Estimates, from a fitted model

# ML-estimated highest phonon frequency [cm^-1]; ML-estimated volume per atom [Å³]
barium titanium telluride BaTiTe3 | 243 31.6
Te0.08Se0.92 | 247 27.6
Pd3In4 | 184 19.12
MgB2O4 | 1272 8.57
chromium iron aluminum oxide Cr0.08Fe1.011Al1.908O4 | 794 9.74
tin palladium selenide Sn0.25Pd0.75Se2 | 251 21.8
Hg12Sn2TiAs8F15 | 459 20.0
niobium iron molybdenum oxide NbFeMoO7 | 973 14.82
potassium carbide KC3 | 2333 18.74
cesium ruthenium fluoride Cs2RuF6 | 606 19.22
sodium platinum chloride Na2PtCl6 | 348 23.8
SbV3SiO11 | 1083 13.72
calcium manganese hydride CaMnH9 | 2126 8.33
zinc aluminum tantalum oxide Zn4AlTaO8 | 803 11.09
MnCrO2 | 518 10.89
barium strontium tungsten oxide Ba2SrWO6 | 820 15.76